Estimates from a network trained on simulations for materials that may not exist (not first-principles results):

ML-r2SCAN meta-GGA predicts that tetragonal radium niobium oxide Ra2Nb5O9 [P4/mmm] has a formation energy of -2.79 eV atom⁻¹.